A machine-learned model estimated all of the following values to approximate the stated functional; they are not calculations or measurements. Some random noise has been added.

In surrogate r2SCAN, the best-site segregation energy associated with the Nb interstitial at the junction of IrGe (MnP type) and Si(111) (remark: an idealized interface) is -2.8 eV.
The surrogate HSE06 data give the binding energy (positive if they attract) (between neutral defects) for the Cd(Si)-Cl(i) complex in elemental silicon-I as 1.4 eV.
The value we adopt for the surrogate HSE06 complex binding energy (positive if bound) for neutral pair from neutral constituents of the Ni_Ge-Pt_Ge associate in zinc-blende Si0.5Ge0.5 (an ordered alloy) is -0.01 eV.
Density functional theory with surrogate HSE06 puts the binding energy Eb (positive means attraction) for neutral defects for a defect pair of N at an interstitial site and vanadium at an interstitial site in zircon-type HfSiO₄ at about 5.55 eV.
As for an As<sub>O</sub>-Sn<sub>La</sub> pair in hexagonal lanthanum sesquioxide (No. 164), the binding energy of the complex for neutral pair from neutral constituents (energy cost of separating the pair) with surrogate HSE06 comes out at 3.8 eV.
The surrogate HSE06 binding energy (positive if they attract) (between neutral defects) for a vacancy of O next to interstitial Au in β-Ga2O3 (C2/m) is 5.02 eV.
